film of Co(0001) on LiYF4(112) (scheelite structure)
functional: ML-r²SCAN+rVV10 with HSE06 band edges
Φ_Bn: 4.2 eV

film of Cu(111) on SrO(110) (rock salt structure)
functional: ML-r²SCAN+rVV10 with HSE06 band edges
Φ_Bn: 1.9 eV

film of CuAu(101) on Li2O(111) (antifluorite structure)
functional: ML-r²SCAN+rVV10 with HSE06 band edges
Φ_Bn: 5.2 eV

film of Au(111) on CaO(001) (rock salt structure)
functional: ML-r²SCAN+rVV10 with HSE06 band edges
Φ_Bn: 3.6 eV

film of Os(0001) on CaTiO3(100) (orthorhombic perovskite structure)
functional: ML-r²SCAN+rVV10 with HSE06 band edges
Φ_Bn: 0.3 eV

film of Ta(110) on SrF2(110) (fluorite structure)
functional: ML-r²SCAN+rVV10 with HSE06 band edges
Φ_Bn: 2.5 eV

film of Rh(001) on Sn-terminated CaSnO3(010) (orthorhombic perovskite structure)
functional: ML-r²SCAN+rVV10 with HSE06 band edges
Φ_Bn: 1.7 eV

film of V(110) on Ga2O3(010) (β-gallia structure)
functional: ML-r²SCAN+rVV10 with HSE06 band edges
Φ_Bn: 0.4 eV

NiAl(110) on Nb2O5(100) (B-type pentoxide structure)
functional: ML-r²SCAN+rVV10 with HSE06 band edges
Φ_Bn: 0.4 eV

film of Cu(001) on YF3(001) (β-YF3 structure)
functional: ML-r²SCAN+rVV10 with HSE06 band edges
Φ_Bn: 4.2 eV

film of Rh(001) on C(110) (diamond structure)
functional: ML-r²SCAN+rVV10 with HSE06 band edges
Φ_Bn: 4.1 eV

Cu(111) on LaOCl(001) (matlockite structure)
functional: ML-r²SCAN+rVV10 with HSE06 band edges
Φ_Bn: 1.8 eV

Ta(110) on BeAl2O4(100) (olivine structure)
functional: ML-r²SCAN+rVV10 with HSE06 band edges
Φ_Bn: 4.3 eV

Cr(110) on LaPO4(010) (monazite structure)
functional: ML-r²SCAN+rVV10 with HSE06 band edges
Φ_Bn: 3.0 eV

film of Nb(110) on Li2SiO3(100) (lithium metasilicate structure)
functional: ML-r²SCAN+rVV10 with HSE06 band edges
Φ_Bn: 2.1 eV

film of CoAl(110) on Nb2O5(110) (B-type pentoxide structure)
functional: ML-r²SCAN+rVV10 with HSE06 band edges
Φ_Bn: 0.7 eV